{"formula": "tetragonal lanthanum niobate", "case": "substitutional nitrogen on the oxygen site, optimal growth conditions for forming the defect", "xc": "ML-r²SCAN with HSE06 band edges", "remark": "further charges may be stable", "formation energy with Fermi level in mid gap [eV]": 1.74}
{"formula": "a-Ge37Ga5Te58", "xc": "ML-r²SCAN+rVV10", "remark": "a learned potential made the glass", "formation energy [eV/atom]": 0.02}